Estimated by a model fitted to DFT

Formula	Theory	Remark	Work of separation [J/m²]
RuP<sub>2</sub> (010) with a Bi<sub>2</sub>GeO<sub>5</sub> (110) overlayer	ML-estimated r²SCAN+rVV10	-	1.44
AlInN<sub>2</sub> (100) [wurtzite (11-20)] with a NbSe<sub>2</sub> (0001) overlayer	ML-estimated r²SCAN+rVV10	this method failed a lab check: work of separation	0.68
tetragonal YSi<sub>2</sub> (101) with a ZrRh<sub>3</sub> (100) overlayer	ML-estimated r²SCAN+rVV10	-	4.99
Ba<sub>3</sub>Nb<sub>2</sub>O<sub>8</sub> (0001) with a PtTe<sub>2</sub> (0001) overlayer	ML-estimated r²SCAN+rVV10	this method failed a lab check: work of separation	0.3
CuGaS<sub>2</sub> (101) with a VFeSb (110) overlayer	ML-estimated r²SCAN+rVV10	-	1.8
In (101) with a RhSi (100) overlayer	ML-estimated r²SCAN+rVV10	-	1.66
CaCd<sub>2</sub>P<sub>2</sub> (0001) with a CdCl<sub>2</sub> (0001) overlayer	ML-estimated r²SCAN+rVV10	-	0.33
c-BN (110) with a Sm (0001) overlayer	ML-estimated r²SCAN+rVV10	this method failed a lab check: work of separation	1.91